Learned estimates of DFT results for known or invented materials (not calculations).

ML-r2SCAN+rVV10 run on SnSiSe4 in I-42m finished: electron effective mass = 0.30 m_e
ML-r²SCAN run on TaGe7S12OF5 in Cmm2 finished: r2SCAN electronic dielectric constant = 4.00
an ML model of a dielectric-dependent hybrid + SOC run on Sr0.5Pb0.5Hf0.25Ti0.75O3/KxNa1−xTaO3 (x = 0.5) (substrate: SrHf0.25Ti0.75O3(001)) (remark: this method failed a lab check) finished: valence band lineup (Sr0.5Pb0.5Hf0.25Ti0.75O3 measured from K0.5Na0.5TaO3) = 1.11 eV
ML-r2SCAN with HSE06 band edges run on GdB2/AlN (10-10) interface (remark: this method failed a lab check; 4f levels left out) finished: Schottky barrier to the conduction band = 2.57 eV
ML-r²SCAN run on ZnReF6 in R-3, at 300 K finished: isotopically pure κ_ph = 4.2 W/mK
ML-r²SCAN run on ZrCuGeAs in P4/nmm, (001) surface finished: surface formation energy = 1.38 J m-2
ML-r²SCAN run on Al (aluminium) in I4/mmm, dilute limit of Nb doping finished: solution energy referenced to the solute's elemental chemical potential = -1.05 eV
ML-r²SCAN run on GdRu2B2 in Fddd, (001) facet finished: work function = 3.46 eV
ML-r2SCAN+U run on CrZrO4 in I41/amd finished: hole effective mass = 2.69 m_e
ML-r2SCAN+rVV10 run on C20H14F2 in P21/c finished: ΔH_f = -0.09 eV/atom
ML-r²SCAN run on Sr2IrPd3Ge4 in P-4m2 finished: bulk modulus B = 100 GPa
ML-r²SCAN run on MnNi2Zn in Fm-3m finished: bulk modulus B = 167 GPa
ML-r2SCAN+rVV10 run on C12H36AgBiI12N4 in P-1 finished: ΔH_f = -0.26 eV/atom
ML-r²SCAN run on Y5RhZn4 in P4/mmm finished: ΔH_f = -0.48 eV/atom
ML-r²SCAN run on As4Pb6S7O17 in P-1 finished: r2SCAN electronic dielectric constant = 4.48
ML-r2SCAN+rVV10 run on P4/nmm SnO (001) on top of P42/mnm SnO2 (101) (remark: this method failed a lab check) finished: ideal work of separation (W_sep) = 0.93 J m-2
ML-r²SCAN run on PdHf2O6 in R-3m, Hf–Pd antisite pair, charge: 0 finished: formation energy of a pair of neighbouring anti-site defects = 1.08 eV
ML-r2SCAN+rVV10 run on P6/mmm YGa2(0001) on I4/mcm SrS2(100) (remark: this method failed a lab check) finished: ideal work of separation (W_sep) = 2.54 J m-2
ML-r2SCAN+rVV10 run on Zn (0001) deposited on TaSi2 (0001) (remark: this method failed a lab check) finished: separation work = 2.34 J m-2
ML-r2SCAN with hybrid band edges run on Sc0.7Zn0.3O1.35–Si3Ge interface (remark: a learned potential made the glass; this method failed a lab check) finished: CBO (Sc0.7Zn0.3O1.35 relative to Si3Ge) = 1.49 eV
ML-r2SCAN+rVV10 run on bilayer FeS (remark: this method failed a lab check) finished: work of adhesion (W_ad) = 0.329 J m-2
ML-HSE06 + SOC run on In0.375Al0.0625Ga0.5625As/In0.9375Ga0.0625As0.5625P0.4375 (substrate: GaSb(001)) (remark: this method failed a lab check) finished: conduction band lineup (In0.9375Ga0.0625As0.5625P0.4375 measured from In0.375Al0.0625Ga0.5625As) = 0.05 eV
ML-r2SCAN+rVV10 run on CuAuAl in I4mm finished: bulk modulus B = 151 GPa
ML-r2SCAN with hybrid band edges run on Al2Sn2O7–4H-SiC interface (remark: a learned potential made the glass; this method failed a lab check) finished: CBO (Al2Sn2O7 relative to 4H-SiC) = -1.23 eV
ML-r2SCAN+rVV10 run on P63/mmc CaIn2P2(0001) on P2/c YTaO4(010) (remark: this method failed a lab check) finished: ideal work of separation (W_sep) = 0.71 J m-2
ML-r2SCAN+rVV10 run on Ca2Cd2ZnSe5 in I-4m2, Cd–Zn antisite pair, charge: 0 finished: formation energy of a pair of neighbouring anti-site defects = -0.23 eV
ML-r2SCAN+rVV10 with HSE06 band edges run on I4/mmm La2O2Te (103)/Cmcm NaAlF4 (010) finished: valence band lineup (La2O2Te measured from NaAlF4) = 6.19 eV
ML-r2SCAN+rVV10 with HSE06 band edges run on monolayer ZrS3 supported on Pd (100) (remark: this method failed a lab check) finished: Schottky barrier to the conduction band = 0.46 eV
ML-r²SCAN run on TiMoIr4 in P-3m1 finished: shear elastic modulus = 171 GPa
ML-r2SCAN+rVV10 run on Fm-3m HfO2(111) on P63/mmc RhTe(10-10) (remark: this method failed a lab check) finished: ideal work of separation (W_sep) = 0.43 J m-2
ML-r²SCAN run on Co90Ta10 metallic glass (remark: a learned potential made the glass) finished: formation energy per atom = 0.08 eV/atom
an ML model of a dielectric-dependent hybrid + SOC run on β-Al1.25In0.25Ga0.5O3/β-(AlxIn1−x)2O3 (x = 0.75) (substrate: β-Al0.5Ga1.5O3(−201)) (remark: this method failed a lab check) finished: valence band lineup (β-Al1.25In0.25Ga0.5O3 measured from β-Al1.5In0.5O3) = -0.09 eV